Estimated by a model fitted to DFT

monoclinic HfO2, Na_Hf substitution paired with a H_i interstitial
functional: ML-predicted HSE06
remark: shallow levels aren't counted
transition level for -2/-4 relative to the VBM: 4.88 eV

4H-SiC [P63mc], nearest-neighbour configuration of an extra Ni atom between lattice sites and F occupying one C site
functional: ML-HSE06
remark: shallow levels aren't counted
+2/+1 level relative to the VBM: 1.05 eV

zinc-blende GaAs, W at a Ga site next to a Ni_i interstitial
functional: ML-estimated HSE06
remark: shallow levels aren't counted
+2/+1 transition level relative to the CBM (downward): 1.02 eV

Sc2O3 [Ia-3], Sn migration by the interstitial mechanism, bixbyite, charge +2
functional: ML-predicted r2SCAN
energy barrier for diffusion (excluding formation): 1.67 eV